Provenance: each value below was estimated by a machine-learned model emulating the named method, and none was calculated or measured. Some random noise has been added.

For the relaxed separation work for Nb(110) bonded to Ti-ended Ti5Si3(0001) with sulfur at 1.11 monolayer coverage in between (remark: this method has passed no lab check, and failed one on pairs that react), the surrogate r²SCAN+rVV10 value is 3.3 J m-2.
For a system consisting of a pair made of Pd at an interstitial site and F at an interstitial site in elemental silicon, the surrogate DFT-HSE06 E_bind for neutral pair from neutral constituents (positive = bound) is 0.84 eV.
With the surrogate DFT-HSE06 functional, the association energy (energy cost of separating the pair) for neutral pair from neutral constituents for the (P_As + Sn_In) complex in CuAu-I ordered InGaAs₂ (ordered alloy structure) works out to 0.1 eV.
At the surrogate DFT-HSE06 level, the binding energy (positive if they attract) (between neutral defects) for a bromine–rhenium defect pair (BrO–ReSi) in zircon-type ZrSiO4 is 5.2 eV.
